Properties predicted by machine learning for known or invented materials

We ran ML-DFT-HSE06 on Ba7La4Pb3W6O34 (space group I-4) and found that its predicted Eg is 3.81 eV.

We ran ML-DFT-HSE06 on C11H17Br2InN4OS (space group P-1) and found that its predicted Eg is 3.88 eV.